# Machine-learning estimates for materials that may not exist (not simulated directly)

[ML-r²SCAN+rVV10] Sn14F12Cl2O6 (space group P21/c): enthalpy of formation = -1.88 eV atom⁻¹
[ML-r2SCAN] MgHfPdZn (space group F-43m): enthalpy of formation = -0.44 eV atom⁻¹
[ML-r2SCAN] LiYBe2H8 (space group P-3m1): enthalpy of formation = -0.36 eV atom⁻¹
[ML-r²SCAN+rVV10] Na9KCl10 (space group Cmmm): enthalpy of formation = -2.14 eV atom⁻¹
[ML-r2SCAN] Y5Tl8Sb8Se4 (space group C2/c): enthalpy of formation = -0.82 eV atom⁻¹
[ML-r²SCAN+rVV10] Cs3Ta3Cd2H3Br25 (space group C2/m): enthalpy of formation = -1.12 eV atom⁻¹
[ML-r2SCAN] CaCuNiSe3 (space group Ama2): enthalpy of formation = -0.85 eV atom⁻¹
[ML-r2SCAN] CaMgAlCN (space group P3m1): enthalpy of formation = -0.65 eV atom⁻¹